Machine-learning estimates, not calculations

## hexagonal YGa2(11-20) with a cubic TiN(100) overlayer
ML-estimated r2SCAN+rVV10 results
work of separation (WoS): 1.38 J/m^2

## P63/mmc WSe2(0001) on P-3m1 BaMg2As2(0001)
ML-estimated r2SCAN+rVV10 results
work of separation (WoS): 0.41 J/m^2

## orthorhombic OsP2(010) with a TiSi2(111) (Fddd) overlayer
ML-estimated r2SCAN+rVV10 results
remark: this method failed a lab check: work of separation
work of separation (WoS): 2.28 J/m^2

## orthorhombic BaZnF4(010) with a cubic TiCoSb(110) overlayer
ML-estimated r2SCAN+rVV10 results
work of separation (WoS): 0.78 J/m^2